| Crystal | Symmetry | Theory | Result |
|---|---|---|---|
| monoclinic TaSe3(001) deposited on CsCl-type HoMg(100) | - | ML-r2SCAN+rVV10 | Φ(TaSe3) − Φ(HoMg) 2.40 eV |
| monoclinic Bi3ScSe6 | P2_1/m, no. 11 | ML-r2SCAN+rVV10 shifted to the HSE06 gap | photon energy at which the direct absorption coefficient reaches 1 μm⁻¹ 1.54 eV |
| Ca3La2Zn2In2 | Pmc21 | ML-r2SCAN meta-GGA | Drude plasma energy (maximum over directions) 2.52 eV |
| rhombohedral Ca3ZnH7N7O25 | R3c, no. 161 | ML-r2SCAN meta-GGA | largest squared thickness coupling factor 0.99 % |